Output of a DFT surrogate for known or invented materials.

When SiO<sub>2</sub>–SnO<sub>2</sub> glass (73 mol% SiO<sub>2</sub>, 27 mol% SnO<sub>2</sub>) is calculated with ML-r²SCAN (remark: a learned potential made the glass), the dielectric constant κ (static) is 5.63.